Estimated by a model fitted to DFT

At the surrogate HSE06 level, the nearest-neighbour pair of Al at a site normally held by Hf and an interstitial Co atom in monoclinic HfO2 shows a neutral complex dissociation energy of 4.19 eV.